Estimates, from a fitted model

# ML-estimated lattice thermal conductivity [W/(m K)]; ML-estimated ΔH_f [eV atom⁻¹]; ML-estimated Debye temperature [kelvin]
In0.04Cu0.01Bi1.96S3: 0.9 -0.31 190
K2SbS2 [No. 62]: 0.74 -1.0 200
LiYSe2: 2.4 -1.9 270
Nb0.72Ta0.08CoSb: 3.4 -0.36 360
CdAg2SnTe4 [No. 121]: 0.8 -0.23 160
Eu3Si2As4: 2.4 -1.0 250
SnTl2Te2 [No. 62]: 0.40 -0.28 120
Pt0.97Ir0.03Sb2: 6.1 -0.55 290
ZnCuSb: 2.5 -0.12 250
TaSnRu2 [No. 225]: 5.6 -0.43 340
Nd0.8415La0.0085Ru4Se12: 3.4 -0.62 280
Gd2PCl3: 2.0 -2.3 230
Ge0.35Sn0.65Sb2Te4 [No. 166]: 0.48 -0.20 170
ScRuP: 11 -1.3 440
Dy2Cd3Cu9P7 [P-6]: 1.7 -0.47 290
CdInCuS3: 3.8 -0.66 240
BaSr2Sb2: 1.6 -1.2 180
Ba2SrYSb3: 1.0 -1.2 190
RbTiBr3: 1.0 -1.7 150
SnAs14Pd: 2.0 -0.08 260
TePSe: 1.3 -0.05 150
MgSeSb2: 2.1 -0.58 220
Fe0.7Ni0.3As: 5.4 -0.27 400
TaCoIn: 5.7 -0.14 300